Machine-learning estimates, not calculations

[ML-estimated HSE] diamond cubic Si, Pd at a substitutional site complexed with interstitial F: binding energy (positive if they attract) (Fermi level at the valence band's top) = 0.4 eV